Output of a DFT surrogate for known or invented materials (not simulated directly):

[ML-r2SCAN+rVV10] P42/mnm ZnF2(101) on P-3m1 Hf2N2S(0001): interfacial dipole = 0.16 eV
[ML-r2SCAN+rVV10] WO3 (001) on top of CdCl2 (0001), lattice match 2: interfacial dipole = -0.05 eV
[ML-r2SCAN+rVV10] BaNb4O6 (001) on top of NaLuS2 (0001): interfacial dipole = 1.52 eV
[ML-r2SCAN+rVV10] cubic CdS (110) on top of SrTiN2 (001), lattice match 2: interfacial dipole = 2.49 eV
[ML-r2SCAN+rVV10] cubic ZrO2 (110) on top of Cs2ZrCl6 (110), lattice match 2: interfacial dipole = 0.14 eV
[ML-r2SCAN+rVV10] monoclinic Al2O3 (100) on top of CsS (011), lattice match 4: interfacial dipole = 0.62 eV
[ML-r2SCAN+rVV10] SrTiO3 (100) on top of SnSb2Te4 (0001): interfacial dipole = 0.33 eV
[ML-r2SCAN+rVV10] Fm-3m BaF2(111) on R-3m Ge4As2Te7(0001): interfacial dipole = -0.04 eV